A fitted model's guesses for known or invented materials

Sc3Zr5N8 (R-3m), (10-14) surface / ML-r2SCAN / adsorption energy of C by r2SCAN 3.3 eV
Cu3Ag4 (I4/mmm), (301) surface / an ML model of the study of adsorption in HSE06+D4 (starting from r²SCAN's structures) / adsorption energy of H2O by HSE06+D4 -0.3 eV
Ni$_{5}$Zn$_{6}$ (No. 71), (123) surface / ML-RPBE / adsorption energy of H by RPBE -0.4 eV
Ti4S3 (R-3m), (10-17) surface / ML-RPBE / adsorption energy of N by RPBE -2.4 eV
MoGeSn (No. 129), (001) surface / ML-RPBE / adsorption energy of N by RPBE 0.7 eV
Ga6Sn23 (Fm-3m), (111) surface / ML-RPBE / adsorption energy of H by RPBE 0.3 eV
La$_{4}$Zr$_{3}$O$_{12}$ (No. 2), (1-20) surface / an ML model of the study of adsorption in HSE06 (starting from r²SCAN's structures) / adsorption energy of H by HSE06 0.9 eV
Mg$_{3}$InGa (No. 11), (010) surface / an ML model of the study of adsorption in HSE06 (starting from r²SCAN's structures) / adsorption energy of Cl by HSE06 -1.8 eV
Zr$_{7}$Ta$_{15}$As$_{4}$W$_{35}$ (No. 216), (211) surface / an ML model of the study of adsorption in HSE06+D4 (starting from r²SCAN's structures) / adsorption energy of H by HSE06+D4 -1.3 eV
SrMg$_{4}$Ag$_{2}$ (No. 136), (101) surface / an ML model of the study of adsorption in HSE06+D4 (starting from r²SCAN's structures) / adsorption energy of H by HSE06+D4 -0.5 eV
RuSi (No. 198), (110) surface / ML-RPBE / adsorption energy of H by RPBE -0.4 eV
AlGaNi$_{3}$Pt$_{11}$ (No. 123), (110) surface / ML-RPBE / adsorption energy of H by RPBE -0.4 eV
LiAlSiTe4 (Pm), (001) surface / an ML model of the study of adsorption in HSE06+D4 (starting from r²SCAN+rVV10's structures) / adsorption energy of S by HSE06+D4 0.3 eV
Ti2HfC3 (Pnma), (101) surface / an ML model of the study of adsorption in HSE06 (starting from r²SCAN's structures) / adsorption energy of H by HSE06 -0.8 eV
HfC (No. 225), (211) surface / ML-RPBE / adsorption energy of N by RPBE -0.7 eV
Lu$_{2}$GaO (No. 194), (10-10) surface / ML-RPBE / adsorption energy of N by RPBE -1.3 eV
Cu5Mn2S7 (C2), (112) surface / ML-RPBE / adsorption energy of OH by RPBE 0.6 eV
Mg$_{6}$Al$_{7}$ (No. 166), (10-11) surface / an ML model of the study of adsorption in HSE06 (starting from r²SCAN's structures) / adsorption energy of H by HSE06 -0.2 eV
LiMnSb (No. 14), (021) surface / ML-RPBE / adsorption energy of H by RPBE 0.4 eV
YNi$_{6}$Zn$_{6}$ (No. 71), (132) surface / ML-RPBE / adsorption energy of N by RPBE -0.1 eV
ZrHg (No. 221), (221) surface / ML-RPBE / adsorption energy of Cl by RPBE -2.3 eV
Ga$_{2}$AgPt$_{3}$W$_{6}$ (No. 82), (211) surface / ML-r2SCAN / adsorption energy of H2O by r2SCAN -0.9 eV
FeRh$_{3}$ (No. 221), (100) surface / ML-r2SCAN / adsorption energy of F by r2SCAN -0.5 eV
Ti$_{5}$B$_{2}$P (No. 140), (114) surface / an ML model of the study of adsorption in HSE06+D4 (starting from r²SCAN+rVV10's structures) / adsorption energy of O by HSE06+D4 -3.7 eV